At the ML-DFT-r2SCAN level, Sr2La2In [C2/c, No. 15] shows an interband ε_2 at 1.25 eV of 29.1.